Estimated by a model fitted to DFT

Q: What does ML-predicted HSE06 give for Na on Ca's site next to interstitial Co in CaF2 (space group Fm-3m) (remark: shallow levels aren't counted)?
A: The charge-state transition level (1+/2+) referenced to the VBM is 1.9 eV.

Task: estimate the ML-estimated HSE06 result for the complex formed by Au on a lattice site and the O interstitial in diamond (C) (remark: shallow levels aren't counted).
Answer: charge-state transition level (2-/1-) referenced to the VBM 4.32 eV

Task: estimate the ML-HSE06 result for the complex formed by the F interstitial and the Li interstitial in GaN (gallium nitride) (remark: shallow levels aren't counted).
Answer: charge-state transition level (0/2+) referenced to the VBM 0.28 eV

Task: estimate the ML-estimated HSE06 result for the complex formed by the Cu interstitial and the Li interstitial in wurtzite BeO (remark: shallow levels aren't counted).
Answer: charge-state transition level (0/2+) referenced to the VBM 6.35 eV

Task: estimate the ML-estimated HSE06 result for the complex formed by a B dopant on a Ce site and a Cu dopant on a Ce site in ceria (CeO2) (remark: shallow levels aren't counted).
Answer: charge-state transition level (1+/2+) referenced to the VBM 0.59 eV

Task: estimate the estimated HSE06 result for C on O's site next to interstitial Co in bixbyite In2O3 (space group Ia-3) (remark: shallow levels aren't counted).
Answer: charge-state transition level (3+/5+) referenced to the VBM 1.56 eV

Task: estimate the surrogate HSE06 result for Sc on Ga's site next to interstitial Zn in InGaZnO4 (space group P2/m) (an ordered alloy) (remark: shallow levels aren't counted).
Answer: charge-state transition level (0/2+) referenced to the VBM 2.97 eV

Task: estimate the ML-estimated HSE06 result for the complex formed by an As dopant on an O site and a Ta dopant on a Hf site in HfO2 (hafnium oxide) (space group #29) (remark: shallow levels aren't counted).
Answer: charge-state transition level (6-/5-) referenced to the VBM 5.91 eV

Task: estimate the estimated HSE06 result for C on O's site next to interstitial Na in rutile SnO2 (space group P42/mnm) (remark: shallow levels aren't counted).
Answer: charge-state transition level (3+/5+) referenced to the VBM 1.11 eV

Task: estimate the surrogate HSE06 result for the complex formed by a C dopant on an O site and a Fe dopant on an Al site in sapphire (Al2O3) (remark: shallow levels aren't counted).
Answer: acceptor ionization energy (1-/0) 3.67 eV

Q: What does ML-HSE06 give for the complex formed by a Na dopant on a Si site and a native O interstitial in alpha-quartz SiO2 (remark: shallow levels aren't counted)?
A: The charge-state transition level (3-/2-) referenced to the VBM is 4.98 eV.

Q: What does ML-estimated HSE06 give for the complex formed by a C dopant on a Si site and a Ga dopant on a Si site in β-Si3N4 (remark: shallow levels aren't counted)?
A: The charge-state transition level (3-/1-) referenced to the VBM is 4.68 eV.

Task: estimate the ML-predicted HSE06 result for Lu on Hf's site next to Sc on Hf's site in HfSiO4 (space group I41/amd) (remark: shallow levels aren't counted).
Answer: charge-state transition level (0/1+) referenced to the VBM 0.16 eV

Task: estimate the ML-estimated HSE06 result for a vacancy of N next to interstitial Cl in h-BN (space group P63/mmc) (remark: shallow levels aren't counted).
Answer: charge-state transition level (2-/1-) referenced to the VBM 5.32 eV

Task: estimate the surrogate HSE06 result for the complex formed by a Li dopant on an In site and the Fe interstitial in InP (indium phosphide) (remark: shallow levels aren't counted).
Answer: acceptor ionization energy (1-/0) 0.94 eV

Q: What does ML-HSE06 give for the complex formed by a Mn dopant on an Al site and the Li interstitial in AlN (aluminum nitride) (remark: shallow levels aren't counted)?
A: The acceptor ionization energy (1-/0) is 5.53 eV.

Task: estimate the ML-estimated HSE06 result for the complex formed by a Cl dopant on an O site and the Cl interstitial in cubic Y2O3 (space group #206) (remark: shallow levels aren't counted).
Answer: charge-state transition level (0/1+) referenced to the VBM 2.24 eV

Q: What does ML-estimated HSE06 give for the complex formed by a Cl dopant on an O site and an In dopant on a Si site in Si2N2O (space group #36) (remark: shallow levels aren't counted)?
A: The charge-state transition level (0/1+) referenced to the VBM is 0.33 eV.

Q: What does ML-predicted HSE06 give for the complex formed by a Be dopant on a Zn site and a Ni dopant on a Zn site in ZnO (zinc oxide) (remark: shallow levels aren't counted)?
A: The charge-state transition level (0/1+) referenced to the VBM is 0.36 eV.

Task: estimate the ML-HSE06 result for the complex formed by a Be dopant on a Si site and a F dopant on a Si site in 4H-SiC (remark: shallow levels aren't counted).
Answer: charge-state transition level (0/1+) referenced to the VBM 1.14 eV

Task: estimate the ML-predicted HSE06 result for a vacancy of O next to interstitial Li in monoclinic ZrO2 (space group P21/c) (remark: shallow levels aren't counted).
Answer: acceptor ionization energy (1-/0) 5.04 eV

Task: estimate the ML-predicted HSE06 result for the complex formed by a Ge dopant on a Zr site and a La dopant on a Zr site in ordered Hf0.5Zr0.5O2 (space group #7) (atomically ordered alloy) (remark: shallow levels aren't counted).
Answer: charge-state transition level (3-/1-) referenced to the VBM 4.4 eV

Q: What does ML-estimated HSE06 give for the complex formed by Pt on a lattice site and the Fe interstitial in Si (remark: shallow levels aren't counted)?
A: The acceptor ionization energy (1-/0) is 0.93 eV.

Task: estimate the ML-HSE06 result for the complex formed by Sn on a lattice site and Zn on a lattice site in Ge (remark: shallow levels aren't counted).
Answer: charge-state transition level (2-/1-) referenced to the VBM 0.18 eV

Task: estimate the estimated HSE06 result for the complex formed by a S dopant on a Ge site and the O interstitial in zinc-blende Si0.5Ge0.5 (atomically ordered alloy) (remark: shallow levels aren't counted).
Answer: charge-state transition level (0/2+) referenced to the VBM 0.55 eV

Task: estimate the estimated HSE06 result for the complex formed by an Al dopant on a Mg site and a Cl dopant on an O site in MgO (magnesium oxide) (remark: shallow levels aren't counted).
Answer: charge-state transition level (1+/2+) referenced to the VBM 6.15 eV

Task: estimate the ML-HSE06 result for Mg on Zn's site next to Ta on Zn's site in ZnTe (space group F-43m) (remark: shallow levels aren't counted).
Answer: acceptor ionization energy (1-/0) 1.92 eV

Task: estimate the ML-HSE06 result for the complex formed by an Ag dopant on a Zn site and a Hf dopant on a Zn site in zinc-blende ZnS (space group #216) (remark: shallow levels aren't counted).
Answer: charge-state transition level (0/1+) referenced to the VBM 2.84 eV

Q: What does ML-predicted HSE06 give for C on S's site next to Se on S's site in 2H-WS2 (space group P63/mmc) (remark: shallow levels aren't counted)?
A: The charge-state transition level (2-/1-) referenced to the VBM is 1.4 eV.

Task: estimate the surrogate HSE06 result for the complex formed by a Fe dopant on a Ti site and a Na dopant on a Sr site in tetragonal SrTiO3 (remark: shallow levels aren't counted).
Answer: charge-state transition level (0/1+) referenced to the VBM 0.43 eV

Q: What does surrogate HSE06 give for the complex formed by a Si dopant on an O site and a Zr dopant on a Ge site in alpha-quartz GeO2 (remark: shallow levels aren't counted)?
A: The charge-state transition level (4+/5+) referenced to the VBM is 0.45 eV.